# Properties predicted by machine learning (not calculations)

## glassy B<sub>29</sub>S<sub>24</sub>Te<sub>47</sub>
ML-r2SCAN results
remark: a learned potential made the glass
static dielectric constant: 13

## glassy Te<sub>0.68</sub>Ta<sub>0.25</sub>Ti<sub>0.07</sub>O<sub>2.125</sub>
ML-r2SCAN results
remark: a learned potential made the glass
static dielectric constant: 23

## glassy Hf<sub>12</sub>Nb<sub>25</sub>Si<sub>22</sub>Te<sub>41</sub>
ML-r2SCAN results
remark: a learned potential made the glass
static dielectric constant: 19

## amorphous P18Se82
ML-r2SCAN results
remark: a learned potential made the glass
static dielectric constant: 10

## glassy C<sub>26</sub>H<sub>3</sub>O<sub>2</sub>Si<sub>69</sub> (2.171 g/cm3)
ML-r2SCAN results
remark: a learned potential made the glass
static dielectric constant: 15

## glassy Ag<sub>17</sub>Ge<sub>30</sub>S<sub>53</sub>
ML-r2SCAN results
remark: a learned potential made the glass
static dielectric constant: 13

## glassy Si<sub>0.53</sub>Al<sub>0.17</sub>Zn<sub>0.16</sub>Y<sub>0.14</sub>O<sub>1.685</sub>
ML-r2SCAN results
remark: a learned potential made the glass
static dielectric constant: 7.5

## glassy Al<sub>0.41</sub>Si<sub>0.4</sub>P<sub>0.19</sub>O<sub>1.89</sub>
ML-r2SCAN results
remark: a learned potential made the glass
static dielectric constant: 4.8

## glassy W<sub>0.66</sub>Al<sub>0.23</sub>Sn<sub>0.11</sub>O<sub>2.545</sub>
ML-r2SCAN results
remark: a learned potential made the glass
static dielectric constant: 9

## amorphous Si68Zr19B13 oxide
ML-r2SCAN results
remark: a learned potential made the glass
static dielectric constant: 5.5

## amorphous Zn48In27Sn19Ga6 oxide
ML-r2SCAN results
remark: a learned potential made the glass
static dielectric constant: 15

## amorphous Li61Si39 oxynitride with 40% N
ML-r2SCAN results
remark: a learned potential made the glass
static dielectric constant: 8

## glassy Zr<sub>0.37</sub>Ga<sub>0.29</sub>Si<sub>0.18</sub>Al<sub>0.16</sub>O<sub>1.775</sub>
ML-r2SCAN results
remark: a learned potential made the glass
static dielectric constant: 13

## amorphous Ge47Ti42Mg11 oxide
ML-r2SCAN results
remark: a learned potential made the glass
static dielectric constant: 13

## glassy Bi<sub>0.56</sub>Mg<sub>0.44</sub>O<sub>1.28</sub>
ML-r2SCAN results
remark: a learned potential made the glass
static dielectric constant: 19

## amorphous Ti71Hf20La9 oxide
ML-r2SCAN results
remark: a learned potential made the glass
static dielectric constant: 28